Approximate values from a learned model for known or invented materials (not simulated directly)

- yttrium pentaphosphide (space group P2₁/m), (101̄) face, from the bulk band edges: ML-DFT (r2SCAN) ionization potential (IP) 5.34 eV
- Mg₃In₅NiPt₄ intermetallic (space group P3̄m1): ML-DFT (r2SCAN) estimated energy gap 0.00 eV
- CaBi₂/silicon(001) Schottky junction: ML-r2SCAN with HSE06 band edges (remark: this method failed a lab check) n-SBH 0.33 eV
- glassy Si₁₉.₅Y₁₅.₅Al₉.₃O₁₅.₁N₄₀.₇: ML-DFT (r2SCAN) (remark: a learned potential made the glass) static k value 13.7
- copper tin bismuth selenide CuSn₂BiSe₄ (space group I4̄2m): ML-GW (G0W0 from r2SCAN) estimated energy gap 0.52 eV
- MgBeS2 (space group R3m): ML-r2SCAN and r2SCAN+rVV10 low-frequency dielectric constant 7.2
- Ag2Pt2Si (space group C2221): ML-DFT (r2SCAN) electrical resistivity at 300 K 15.9 uOhm cm
- barium ruthenium gallium boride BaRu₂Ga₂B (space group P4/mmm): ML-DFT (r2SCAN) estimated energy gap 0.00 eV
- strontium nickel arsenide SrNi₄As₃ (space group P4/mmm): ML-DFT (r2SCAN) ΔEf -0.52 eV/atom
- gallium nitride/a-Hf₀.₆La₀.₄O₁.₈ interface: ML-r2SCAN with hybrid band edges (remark: a learned potential made the glass; this method failed a lab check) conduction-band offset (Hf₀.₆La₀.₄O₁.₈ minus GaN) 1.85 eV
- Sc₂RuCo₂ intermetallic (space group Immm): ML-DFT (r2SCAN) G-modulus 39.3 GPa
- glassy tin strontium indium zirconium oxide (Sn₀.₆Sr₀.₂₁In₀.₁₁Zr₀.₀₈O₁.₇₃₅): ML-r2SCAN with HSE06's shift (remark: a learned potential made the glass; this method failed a lab check) estimated Tauc bandgap Eg 2.97 eV
- Cu(111) on Ga2O3(01−12) (corundum structure): ML-r2SCAN+rVV10 (remark: this method failed a lab check) interfacial work of separation 1.42 J/m^2
- interface of In₀.₆₂₅Al₀.₁₈₇₅Ga₀.₁₈₇₅As with Hg₀.₁₈₇₅Cd₀.₈₁₂₅S on InP(001): ML-HSE06 with spin–orbit coupling (remark: this method failed a lab check) conduction-band offset (Hg₀.₁₈₇₅Cd₀.₈₁₂₅S minus In₀.₆₂₅Al₀.₁₈₇₅Ga₀.₁₈₇₅As) -0.25 eV
- interface of GaAs₀.₆₈₇₅Sb₀.₃₁₂₅ with In₀.₁₂₅Al₀.₈₁₂₅Ga₀.₀₆₂₅As on GaAs(001): ML-HSE06 with spin–orbit coupling (remark: this method failed a lab check) conduction-band offset (In₀.₁₂₅Al₀.₈₁₂₅Ga₀.₀₆₂₅As minus GaAs₀.₆₈₇₅Sb₀.₃₁₂₅) 0.09 eV
- PrLuSb₈Se₉O₆ (space group Pmc2₁): ML-DFT (r2SCAN) high-frequency dielectric constant ε∞ (r2SCAN) 10.3